Surrogate-model predictions

YOF, +1 state of Na interstitial, rhombohedral by ML-estimated HSE06 → kinetic barrier to long-range diffusion 1.57 eV